Surrogate-model predictions

- hexagonal Co (0001)/monoclinic Sr2Ru3O10 (100) stack: ML-r²SCAN+rVV10 W_sep 1.96 J/m2
- cubic AuZn (111)/low-temperature CrI3 (0001) stack: ML-r²SCAN+rVV10 (remark: this method failed a lab check: work of separation) W_sep 0.5 J/m2
- rhombohedral CaMgC2O6 (21-34)/orthorhombic Sn2S3 (001) stack: ML-r²SCAN+rVV10 W_sep 0.31 J/m2
- orthorhombic V3B4 (001)/cubic Fe (110) stack: ML-r²SCAN+rVV10 W_sep 5.09 J/m2
- cubic PtAl (100)/M-LiTa3O8 (110) stack: ML-r²SCAN+rVV10 (remark: this method failed a lab check: work of separation) W_sep 0.85 J/m2
- hexagonal MoTe2 (0001)/cubic BP (111)B stack: ML-r²SCAN+rVV10 W_sep 0.4 J/m2
- C2/m Ni3Sn4(001) on Imm2 Cu2GeTe3(010): ML-r²SCAN+rVV10 W_sep 0.91 J/m2
- cubic LaPd3 (100)/cubic MgRh2O4 (100) stack: ML-r²SCAN+rVV10 (remark: this method failed a lab check: work of separation) W_sep 4.1 J/m2
- cubic ScS (100)/orthorhombic MgTe2O5 (001) stack: ML-r²SCAN+rVV10 (remark: this method failed a lab check: work of separation) W_sep 0.46 J/m2
- α-Ge3N4 (10-10)/cubic BAs (110) stack: ML-r²SCAN+rVV10 W_sep 1.63 J/m2
- Pm-3m Ti3AlN(100) on Fm-3m YSb(100): ML-r²SCAN+rVV10 W_sep 1.51 J/m2
- monoclinic AlNbO4 (001)/trigonal MgO2H2 (0001) stack: ML-r²SCAN+rVV10 W_sep 0.52 J/m2
- Fd-3m LiZn(111) on Pm-3m TiRu(111): ML-r²SCAN+rVV10 W_sep 3.65 J/m2
- TiAl(101) on NbN(001) (rock salt structure): ML-r²SCAN+rVV10 (remark: this method has passed no lab check, and failed one on pairs that react) W_sep 2.38 J/m2
- cubic Ir (111)/tetragonal MgF2 (101) stack: ML-r²SCAN+rVV10 (remark: this method failed a lab check: work of separation) W_sep 0.73 J/m2
- CsCl-type ErMg (100)/cubic NbC (100) stack: ML-r²SCAN+rVV10 W_sep 2.52 J/m2
- tetragonal WSi2 (110)/bct In (110) stack: ML-r²SCAN+rVV10 W_sep 1.83 J/m2
- cubic MgTe2 (100)/cubic YN (100) stack: ML-r²SCAN+rVV10 W_sep 0.58 J/m2
- half-Heusler YNiSb (100)/antifluorite K2S (111) stack: ML-r²SCAN+rVV10 W_sep 0.74 J/m2
- Imm2 Cu2GeTe3(010) on R-3m RbTmO2(0001): ML-r²SCAN+rVV10 (remark: this method failed a lab check: work of separation) W_sep 0.34 J/m2
- Pm-3m NiAl(111) on F-43m BAs(111)A: ML-r²SCAN+rVV10 (remark: this method failed a lab check: work of separation) W_sep 2.87 J/m2
- hexagonal Zn (0001)/TiSi2 (021) [Cmcm] stack: ML-r²SCAN+rVV10 W_sep 1.57 J/m2
- P4/mbm Hf3Si2(111) on I41/amd YSi2(001): ML-r²SCAN+rVV10 W_sep 3.09 J/m2
- Pm-3m TmTl(111) on Fm-3m LaH2(111): ML-r²SCAN+rVV10 W_sep 1.5 J/m2
- Fm-3m Co2FeAl(110) on P21/m Ta2Se3(10-1): ML-r²SCAN+rVV10 W_sep 1.44 J/m2
- hexagonal Ti (0001)/3C-Ag (110) stack: ML-r²SCAN+rVV10 W_sep 2.93 J/m2
- cubic TiW (111) [bcc (111)]/hexagonal YCu5 (0001) stack: ML-r²SCAN+rVV10 W_sep 3.57 J/m2
- P63/mmc Mg(0001) on F-43m SiC(110): ML-r²SCAN+rVV10 (remark: this method failed a lab check: work of separation) W_sep 2.37 J/m2
- orthorhombic Si2N2O (100)/palmierite-type Ba3V2O8 (0001) stack: ML-r²SCAN+rVV10 W_sep 0.79 J/m2
- I41/a CaMoO4(101) on I4122 CdAs2(110): ML-r²SCAN+rVV10 W_sep 0.73 J/m2
- Pm-3m NdCd(111) on P6/mmm YGa2(0001): ML-r²SCAN+rVV10 W_sep 2.25 J/m2
- Si2N2O (110)–V (110) interface: ML-r²SCAN+rVV10 (remark: this method failed its lab check) W_sep 2.82 J/m2